Every entry in this file is a machine-learned estimate of what the listed functional would return, not a calculated or measured result. Some random noise has been added.

Result for the TaGe2/Si(110) heterointerface hosting interstitial Cu (remark: an idealized interface), ML-r2SCAN level, segregation energy (negative when the best interface site is more stable than a site inside the semiconductor): about -1.95 eV.
Here the best-site segregation energy (interface minus semiconductor interior) for Se substituting for Ge sitting between the Pt film and the Ge(110) surface (remark: an idealized interface) is given by ML-r2SCAN as -2.21 eV.
With the ML-r2SCAN functional, the segregation energy (final minus initial energy as the dopant leaves the semiconductor interior for the best interface site) for Ge on the Si sublattice placed at the EuSi2-on-Si(110) interface (remark: an idealized interface) works out to -0.3 eV.
Applied to the Zn-on-Si substitution where amorphous Zr0.7La0.3O1.85 meets Si(001) (remark: an idealized interface; a learned potential made the glass), ML-r2SCAN gives the segregation energy per dopant atom as -0.24 eV.
The ML-r2SCAN result for the best-site segregation energy (interface minus semiconductor interior) of substitutional Ga at an interface site in the Eu/SiGe(001) stack (remark: an idealized interface) is -1.2 eV.
Entry for Cu at an interstitial site at the junction of Pb (fcc) and Si(001) (remark: an idealized interface): ML-r2SCAN bulk-to-interface transfer energy (dopant energy at the best interface site minus that in the semiconductor) = -1.1 eV.
Note that the ML-r2SCAN interface segregation energy for Cu at an interstitial site at the buried interface of Mo3Ge-covered Si(110) (remark: an idealized interface) is -1.4 eV.
The ML-r2SCAN result for the dopant segregation energy of an interface between TaN and Ge(001) containing the Ni interstitial (remark: an idealized interface) is -1.2 eV.
